Machine-learning estimates:

Fr₅KH₆ in C2/m by ML-r2SCAN+rVV10 => electron effective mass m* 0.42 m_0